ML-r2SCAN gives HfRu₂ (space group I4/mmm) a plasma frequency of 5.18 eV.

ML-r2SCAN predicts that La3Zn2Si2 (space group C2/m) has a plasma frequency of 2.42 eV.

ML-r2SCAN predicts that Y₄C₂Si (space group Cmcm) has a plasma frequency of 1.51 eV.

ML-r²SCAN+rVV10 predicts that Ba6CuSb2 (space group C2/m) has a plasma frequency of 1.29 eV.